ML estimates for known or invented materials (not simulated directly):

[ML-r²SCAN with HSE06 band edges] ZnO (000-1)/RhBi2 interface (remark: this method failed a lab check): electron Schottky barrier = 0.83 eV
[ML-HSE06, on the structure from r²SCAN+D4] SbClF2 in #29: ε_∞ (HSE06) = 2.97
[ML-r²SCAN+rVV10] Rb3P2 (110) surface in #15: vacuum work function = 1.71 eV
[ML-r²SCAN+U+rVV10] CsGe2VBr8 in #6: hole effective mass m_p* = 2.22 mₑ